{"formula": "monoclinic La2SnO4 (001) surface", "sg": "P21", "xc": "ML-r2SCAN+rVV10", "ionisation energy [eV]": 4.61}
{"formula": "triclinic Sn2Si2O8(OH)2·H2O (001) surface", "sg": "P-1", "xc": "ML-r2SCAN+U+rVV10", "ionisation energy [eV]": 7.74}
{"formula": "tetragonal Zn8Hg2H6C5S14 (100) surface", "sg": "I-4", "xc": "ML-DFT (r2SCAN)", "ionisation energy [eV]": 5.99}
{"formula": "tetragonal MgBeSn2P4 (103) surface", "sg": "I-4", "xc": "ML-r2SCAN+D4", "ionisation energy [eV]": 5.37}